Machine-learning estimates, not calculations

Rh(001) on a B-terminated MgB2(0001) substrate / estimated r2SCAN+rVV10 (remark: this method has passed no lab check, and failed one on pairs that react) / work of separation: 5.6 J/m²
Co2Si(001) deposited on cubic C(110) / estimated r2SCAN+rVV10 (remark: this method failed a lab check: work of separation) / work of separation: 4.6 J/m²
TmTl(110) deposited on CdTe(110) / estimated r2SCAN+rVV10 (remark: this method failed a lab check: work of separation) / work of separation: 1.2 J/m²
Fd-3m LaRu2(111) on Fm-3m K2Se(111) / estimated r2SCAN+rVV10 (remark: this method failed a lab check: work of separation) / work of separation: 1 J/m²
Ta(110) deposited on BaCO3(001) / estimated r2SCAN+rVV10 (remark: this method failed a lab check: work of separation) / work of separation: 0.6 J/m²
Mg(0001) deposited on LaRh2(110) / estimated r2SCAN+rVV10 / work of separation: 2.5 J/m²
Tl(0001) on a Ga-terminated Ti2GaC(0001) substrate / estimated r2SCAN+rVV10 (remark: this method has passed no lab check, and failed one on pairs that react) / work of separation: 1.2 J/m²
Y4C5(010) deposited on RbBr(110) / estimated r2SCAN+rVV10 (remark: this method failed a lab check: work of separation) / work of separation: 0.7 J/m²
InTe(110) deposited on CuSe2(010) / estimated r2SCAN+rVV10 / work of separation: 0.5 J/m²
Ti3AlN(110) deposited on Ag2O(110) / estimated r2SCAN+rVV10 (remark: this method failed a lab check: work of separation) / work of separation: 6.1 J/m²
P63/mmc SrCuAs(10-10) on F-43m CdS(100) / estimated r2SCAN+rVV10 / work of separation: 1 J/m²
NdZn(110) deposited on Cu(100) / estimated r2SCAN+rVV10 / work of separation: 2.6 J/m²
Ru2Si(001) deposited on In(001) / estimated r2SCAN+rVV10 / work of separation: 2.4 J/m²
Pr(0001) deposited on YScO3(001) / estimated r2SCAN+rVV10 (remark: this method failed a lab check: work of separation) / work of separation: 1.4 J/m²
Co2Al9(001) deposited on PtIn2(110) / estimated r2SCAN+rVV10 / work of separation: 2.3 J/m²
TiSi(110) deposited on HoHg(110) / estimated r2SCAN+rVV10 / work of separation: 2.5 J/m²
Fm-3m Rb2TeCl6(111) on R-3 BaSnF6(11-20) / estimated r2SCAN+rVV10 / work of separation: 0.3 J/m²
LuRh2(100) deposited on Nb3Au(111) / estimated r2SCAN+rVV10 / work of separation: 4.5 J/m²
AgAlTe2(103) deposited on YNiSb(110) / estimated r2SCAN+rVV10 / work of separation: 1.3 J/m²
Ta5Si3(101) deposited on SrIn2O4(100) / estimated r2SCAN+rVV10 (remark: this method failed a lab check: work of separation) / work of separation: 3.7 J/m²
Im-3m Fe(100) on C2/m As2Te3(001) / estimated r2SCAN+rVV10 (remark: this method failed a lab check: work of separation) / work of separation: 2.5 J/m²
I4/mmm Gd2BiO2(001) on Pm-3m FeRh(110) / estimated r2SCAN+rVV10 / work of separation: 2.7 J/m²
Ir(111) deposited on NiAs(10-11) / estimated r2SCAN+rVV10 / work of separation: 3.3 J/m²
WB(112) deposited on NaRhO2(10-14) / estimated r2SCAN+rVV10 (remark: this method failed a lab check: work of separation) / work of separation: 2.4 J/m²